Please note that all values here are machine-learned estimates of the indicated method's results, not actual calculations or measurements. Some random noise has been added.

System: the Sb-on-Si substitution at the junction of amorphous Hf0.6Mg0.4O1.6 and Si(001) (remark: an idealized interface; a learned potential made the glass); functional: ML-estimated r2SCAN; dopant segregation energy (positive if the dopant prefers the semiconductor interior to every interface site): -0.5 eV.
The segregation energy for Ge occupying one Si site at the interface of Si(001) with an overlayer of Sb (remark: an idealized interface), according to ML-estimated r2SCAN, is -0.3 eV.
Within the ML-estimated HSE06 approximation, the total binding energy (energy released on assembling the neutral cluster from isolated neutral defects) for the BeS3V complex in silicon takes the value 9.9 eV.
Property: minimum segregation energy (interface minus semiconductor interior, at the most favourable site); system: the Au interstitial at the plane of contact between Ti5Sn3 and Si(111) (remark: an idealized interface); ML-estimated r2SCAN value: -3.4 eV.
Q: What is the ML-estimated HSE06 neutral binding energy (referenced to the two isolated neutral defects, positive if pairing is favoured) for substitutional As on the Ce site and the P-on-O substitution in adjacent positions in the CeO2 lattice? A: about 6.4 eV.
Within the ML-estimated HSE06 approximation, the neutral-pair binding energy (positive when the pair is more stable than its separate neutral parts) for a complex of a single Na atom replacing Ge and the Co interstitial at nearest-neighbour separation in germanium takes the value 2.5 eV.
At the ML-estimated HSE06 level, the association energy (energy released on pairing, with all species neutral) for B substituting for Hf and the V_O defect in adjacent positions in the monoclinic HfO2 lattice is about 3.9 eV.
Density functional theory with ML-estimated HSE06 puts the stepwise interstitial binding energy for the B_i defect added to a vacancy decorated with three Mg on adjacent substitutional sites in germanium (remark: all defects neutral) at 2.1 eV.
For Nb at an interstitial site in the first coordination shell of O at an interstitial site in Si, the complex binding energy (sum of the two neutral formation energies minus that of the neutral pair) at the ML-estimated HSE06 level of theory is about 0.6 eV.
Question: For As occupying one O site directly beside substitutional In on the Ge site in quartz-type GeO2, what is the complex binding energy (sum of the two neutral formation energies minus that of the neutral pair) in ML-estimated HSE06? Answer: 2.1 eV.
For a system consisting of Nb at a site normally held by Cd and S substituting for Te side by side in zinc-blende CdTe (remark: all defects neutral), the ML-estimated HSE06 pair binding energy is 0.6 eV.
Going by ML-estimated r2SCAN, the interfacial dopant segregation energy for one N atom in an interstitial position at the interface of ScPd3 on Si(111) (remark: an idealized interface) should be -1.22 eV.
The ML-estimated HSE06 functional places the total association energy (energy released when the vacancy and all dopants come together, all species neutral) for a vacancy whose nearest neighbours include one B and one In in silicon at 2.5 eV.
Note that the ML-estimated HSE06 attachment energy (one extra neutral interstitial joining a neutral cluster, positive if bound) for the Al4V complex in Ge (Fd-3m) with one B atom in an interstitial position attached is 4.43 eV.
In the ML-estimated HSE06 description of rutile GeO2 with the Si-on-Ge substitution sitting right next to Cl occupying one O site (remark: all defects neutral), the defect-defect binding energy is about 1.1 eV.
Result for the nearest-neighbour configuration of an empty Sn lattice site and the W-on-Sn substitution in rutile SnO2, ML-estimated HSE06 level, defect binding energy (pair and separate parts all uncharged, positive means bound): 2.9 eV.
In the ML-estimated HSE06 description of a defect pair in Si (Fd-3m) with Li occupying one Si site next to interstitial C, the neutral complex binding energy is 3.6 eV.
When Sn(100)/W5Si3-type Mo5Si3(101) with 6.7 atoms of H per square nanometre between film and substrate (remark: not checked against measurements) is treated with ML-estimated r2SCAN, the relaxed separation work (lower of the values for leaving the impurity on the film or on the substrate) is 1.1 J/m2.
